Machine-learning estimates, not calculations

[ML-predicted r2SCAN] Rh [Fm-3m], Ba_Rh–V_Rh pair, fcc: migration barrier = 2.27 eV
[ML-predicted HSE06] InGaZnO4 [P2/m], Ge on the Ga sublattice directly beside Ga on the Zn sublattice, an ordered alloy: neutral-state association energy = -0.35 eV
[surrogate HSE06] fluorite CaF2, Be on Ca's site next to Mo on Ca's site (remark: shallow levels aren't counted): (+2/+1) level measured from the valence band maximum = 4.42 eV
[ML-HSE06] α-Al2O3 [R-3c], nearest-neighbor pair of carbon at an aluminum site and bromine replacing an oxygen atom: binding energy (positive if they attract) (Br_O(+1) + C_Al(0) → Br_O–C_Al(+1)) = 1.55 eV